Values estimated by a neural network (not simulated directly)

## rutile-type MgF2(110)/K(110) interface
ML-r2SCAN+rVV10 results
remark: this method failed a lab check
interfacial work of separation: 0.4 J/m²

## AsOCl (arsenic oxychloride) (space group No. 59), (001) slab
ML-r2SCAN results
ionization potential: 6.9 eV